Properties predicted by machine learning for real and hypothetical materials (not first-principles results)

formula  symmetry  method  bulk modulus [GPa]
Sc4RhGa12  Cmcm  ML-DFT (r2SCAN)  95
TaMo5N9  Cm  ML-DFT (r2SCAN)  277
Y5InGa2  Fd-3m  ML-DFT (r2SCAN)  59
La5CoSe4  I4/m  ML-r²SCAN+rVV10  64